Surrogate-model predictions for known or invented materials:

When the (001) surface of PuCo2Si2 [I4/mmm] is calculated with an ML model of the study of adsorption in HSE06+D4 (starting from r2SCAN's structures), the adsorption energy of N by HSE06+D4 is -1.78 eV.